crystal	symmetry	theory	remark	result
Cu(001) on Mo2C(110) (ζ-Fe2N structure)	-	ML-r2SCAN+rVV10	this method failed a lab check	ideal work of separation 3.47 J m⁻²
Co2(OH)3Cl	C2/m	ML-r2SCAN+U	-	estimated bandgap 3.25 eV
Y (0001)/bixbyite-structured Y₂O₃ (110) interface	-	ML-r2SCAN+rVV10 with HSE06 band edges	-	electron Schottky barrier 1.10 eV
GaAs (111)A (F-43m) covered by Cu₃Al (100) (Pmmn), coincidence cell 2	-	ML-r2SCAN+rVV10 with HSE06 band edges	this method failed a lab check	electron Schottky barrier 0.84 eV